| Compound | Symmetry | Theory | Bulk modulus K [GPa] |
|---|---|---|---|
| Sc3LiS4 | C2/c | ML-DFT-r2SCAN | 83 |
| Zn14AgTlS16 | P-4m2 | ML-DFT-r2SCAN | 76 |